K₂TiO₃ [No. 63] was studied in ML-r²SCAN (remark: without LO-TO splitting), where its highest Γ-point phonon frequency equals 814 cm-1.
Within ML-r²SCAN, amorphous Si58Sc34Al8 oxynitride with 21% N (remark: a learned potential made the glass) is found to have a predicted E_g (with band tails) of 3.35 eV.